Machine-learning estimates, not calculations

P63/m Nb3Se4(10-10) on P213 ZrOS(110) / ML-estimated r2SCAN+rVV10 (remark: this method failed a lab check: work of separation) / ideal work of separation: 1.1 J m-2
Cu3Au-type HfIr₃ (100) on top of orthorhombic dicesium trisulfide (010) / ML-estimated r2SCAN+rVV10 (remark: this method failed a lab check: work of separation) / ideal work of separation: 1.7 J m-2
nickel (001)/molybdenum diboride (101̄4) (rhombohedral molybdenum diboride type) / ML-estimated r2SCAN+rVV10 (remark: this method has passed no lab check, and failed one on pairs that react) / ideal work of separation: 4.3 J m-2
CsCl-type YAg (110) on top of hexagonal Pd₂Ge (101̄0) / ML-estimated r2SCAN+rVV10 / ideal work of separation: 3.1 J m-2
Pt₃Sn (111)/divanadium carbide (110) (ζ-Fe2N type) / ML-estimated r2SCAN+rVV10 (remark: this method has passed no lab check, and failed one on pairs that react) / ideal work of separation: 4 J m-2
orthorhombic copper diselenide (101) on top of hexagonal cadmium (0001) / ML-estimated r2SCAN+rVV10 / ideal work of separation: 0.8 J m-2
full-Heusler Co₂FeAl (111) on top of tetragonal silver aluminum selenide (110) / ML-estimated r2SCAN+rVV10 (remark: this method failed a lab check: work of separation) / ideal work of separation: 2 J m-2
cubic ScPt (110) on top of rhombohedral RbHoO₂ (0001) / ML-estimated r2SCAN+rVV10 (remark: this method failed a lab check: work of separation) / ideal work of separation: 0.3 J m-2
tetragonal iron platinum (100) on top of orthorhombic calcium chloride (100) / ML-estimated r2SCAN+rVV10 (remark: this method failed a lab check: work of separation) / ideal work of separation: 0.7 J m-2
tetragonal dimolybdenum boride (001) on top of orthorhombic perovskite SrNbO₃ (101) / ML-estimated r2SCAN+rVV10 / ideal work of separation: 4.4 J m-2
hexagonal Sc₅Ge₃ (101̄0) on top of 3C-Ag (100) / ML-estimated r2SCAN+rVV10 / ideal work of separation: 2.3 J m-2
Y(0001) on VN(001) (rock salt structure) / ML-estimated r2SCAN+rVV10 (remark: this method has passed no lab check, and failed one on pairs that react) / ideal work of separation: 2.4 J m-2
CrSi2-type niobium digermanide (0001) on top of hexagonal copper(II) sulfide (0001) / ML-estimated r2SCAN+rVV10 / ideal work of separation: 1.9 J m-2
face-centered cubic gold (111) on top of rhombohedral PdCoO₂ (0001) / ML-estimated r2SCAN+rVV10 / ideal work of separation: 3.6 J m-2
tetragonal potassium azide (112) on top of orthorhombic AlO₂H (100) / ML-estimated r2SCAN+rVV10 / ideal work of separation: 0.4 J m-2
P63/mmc Sr(10-10) on P-31m Ta2N(11-2-1) / ML-estimated r2SCAN+rVV10 / ideal work of separation: 1.8 J m-2
P-6m2 LiPd(10-10) on P-6m2 NbN(10-12) / ML-estimated r2SCAN+rVV10 / ideal work of separation: 3.3 J m-2
tetragonal titanium aluminide (101) on top of rhombohedral MgB₉N (0001) / ML-estimated r2SCAN+rVV10 (remark: this method failed a lab check: work of separation) / ideal work of separation: 4.2 J m-2
pyrite-type palladium diarsenide (100) on top of 3C-Ag (100) / ML-estimated r2SCAN+rVV10 / ideal work of separation: 1.7 J m-2
Pa-3 PdSb2(110) on Im-3 CoSb3(110) / ML-estimated r2SCAN+rVV10 (remark: this method failed a lab check: work of separation) / ideal work of separation: 1.7 J m-2
fluorite-type PtIn₂ (110) on top of hexagonal niobium gallium carbide (101̄0) / ML-estimated r2SCAN+rVV10 / ideal work of separation: 1.7 J m-2
C2/m Ni3Sn4(001) on P6/mmm YCo5(10-10) / ML-estimated r2SCAN+rVV10 / ideal work of separation: 3.1 J m-2
Pm-3m ScAl3(110) on Cmcm ScGe2(021) / ML-estimated r2SCAN+rVV10 / ideal work of separation: 2.5 J m-2
orthorhombic platinum dioxide (110) on top of cubic cadmium fluoride (110) / ML-estimated r2SCAN+rVV10 / ideal work of separation: 1.2 J m-2